Approximate values from a learned model for known or invented materials (not calculations)

compound & symmetry & theory & shear modulus of elasticity [GPa] \\
\hline
BaAu$_{3}$Bi$_{3}$ & P6$_{3}$/m & ML-r2SCAN+rVV10 & 15 \\